orthorhombic Mg3O(OH)4 in Pnma, #62, (101) slab by ML-r2SCAN+U -> IP 5.21 eV